KY(SeO4)2 (P-3) by ML-DFT-HSE06 → estimated bandgap energy 6.29 eV
In3P5O12 (I-43m) by ML-GW (G0W0 from HSE06) → estimated bandgap energy 5.55 eV
BaAu2BiAs (P2_1/m) by ML-DFT-HSE06 → estimated bandgap energy 0.00 eV
ZnZr2WO8 (P-1) by ML-DFT-HSE06 → estimated bandgap energy 4.20 eV
Ba3Sr3Ca2Se8 (R3) by ML-DFT-HSE06 → estimated bandgap energy 3.05 eV
MgInVO4 (P4_1) by ML-DFT-HSE06 → estimated bandgap energy 2.94 eV
CsNa2NpO5 (Immm) by ML-DFT-HSE06 → estimated bandgap energy 2.99 eV
AgBiSe2 (P3m1) by ML-DFT-HSE06 → estimated bandgap energy 1.16 eV
schiavinatoite (NbBO4) by ML-DD-r2SCANH with spin-orbit coupling → estimated bandgap energy 4.74 eV
CAS2 (P-1) by ML-GW (G0W0 from r2SCAN) → estimated bandgap energy 8.39 eV
TaV2Se4S2 (P3m1) by ML-DFT-HSE06 → estimated bandgap energy 0.00 eV
Mg2BeS3 (Imm2) by ML-DFT-HSE06 → estimated bandgap energy 4.19 eV
SrGeSeS (Pmm2) by ML-DFT-HSE06 → estimated bandgap energy 0.89 eV
CeGdCl3 (C2/m) by ML-DFT-HSE06 → estimated bandgap energy 0.81 eV
Na5ScHf2S8 (C2/m) by ML-DFT-HSE06 → estimated bandgap energy 2.87 eV
HfPb8MoO20 (Cmm2) by ML-DFT-HSE06 → estimated bandgap energy 0.10 eV